| Crystal | Space group | Case | Functional | Remark | Result |
|---|---|---|---|---|---|
| NbAl5N3 | R3m | (0001) surface | ML-r2SCAN | - | γ_surf 1.07 J m-2 |
| amorphous Ge16Si19As4P61 | - | - | ML-r2SCAN+rVV10 | a learned potential made the glass | formation energy -0.08 eV atom⁻¹ |
| silicon-nitrogen-hydrogen glass (22 at.% Si, 65 at.% N and 13 at.% H, ρ = 2.869 g/cm³) | - | - | ML-r2SCAN | a learned potential made the glass | ε(0) 7.6 |
| BiEr2Rb3S6 | C2/m, monoclinic | (1 0 -1) slab | ML-r2SCAN | 4f levels left out | ionization energy 4.75 eV |